A fitted model's guesses for real and hypothetical materials:

trigonal ordered MoSe0.5S1.5 [P3m1, trigonal], Cr_Mo by ML-r2SCAN+rVV10 with HSE06 band edges (remark: further charges may be stable) -> (+1/0) charge transition level above the VBM 0.10 eV
cubic calcium selenide [Fm-3m, cubic], Au_Se by ML-r2SCAN+rVV10 with HSE06 band edges (remark: further charges may be stable) -> (+1/0) charge transition level above the VBM 0.98 eV
cubic indium phosphide [F-43m, cubic], Sn_In by ML-r2SCAN+rVV10 with HSE06 band edges (remark: further charges may be stable) -> (+1/0) charge transition level above the VBM 1.39 eV
orthorhombic RbHfF5 [Cmce, orthorhombic], Nb_Hf by ML-r2SCAN with HSE06 band edges (remark: further charges may be stable) -> (+1/0) charge transition level above the VBM 5.22 eV
hexagonal zinc selenide [P63mc, hexagonal], Al_Zn by ML-HSE (remark: further charges may be stable) -> (+1/0) charge transition level above the VBM 2.46 eV
In3GaO6 [R-3], interstitial O by ML-HSE (remark: further charges may be stable) -> (+1/0) charge transition level above the VBM 0.95 eV
ScSe2 [C2/m], I on Se's site by ML-r2SCAN with HSE06 band edges (remark: further charges may be stable) -> (+1/0) charge transition level above the VBM 0.89 eV
orthorhombic Eu2AlSbO7 [Imma, orthorhombic], Sb_O by ML-HSE (remark: further charges may be stable) -> (+1/0) charge transition level above the VBM 2.06 eV
orthorhombic SrMg2O3 [Immm, orthorhombic], vanadium-on-Mg substitution by ML-HSE (remark: further charges may be stable) -> (+1/0) charge transition level above the VBM 3.54 eV
orthorhombic Li3Hf6Be6N13 [Immm, orthorhombic], N_Hf by ML-HSE (remark: further charges may be stable) -> (+1/0) charge transition level above the VBM 0.74 eV
orthorhombic CALYO [Pnma, orthorhombic], Y_Ca by ML-r2SCAN with HSE06 band edges (remark: further charges may be stable) -> (+1/0) charge transition level above the VBM 5.69 eV
tetragonal TiPtO4 [I41/amd, tetragonal], O_i by ML-r2SCAN with HSE06 band edges (remark: further charges may be stable) -> (+1/0) charge transition level above the VBM 0.61 eV
rhombohedral ordered PbZr0.5Ti0.5O3 [R3m, rhombohedral], Va_Zr by ML-HSE (remark: further charges may be stable) -> (+1/0) charge transition level above the VBM 0.71 eV
rhombohedral AuOF [R-3, rhombohedral], Cl_F by ML-DD-RSH-CAM (remark: further charges may be stable) -> (+1/0) charge transition level above the VBM 0.95 eV
Ba3Er2O5I2 [I4/mmm], Er on Ba's site by ML-r2SCAN with HSE06 band edges (remark: further charges may be stable; 4f levels left out) -> (+1/0) charge transition level above the VBM 4.36 eV
rhombohedral Pb(CO3)2 [R-3, rhombohedral], O_i by ML-HSE (remark: further charges may be stable) -> (+1/0) charge transition level above the VBM 1.34 eV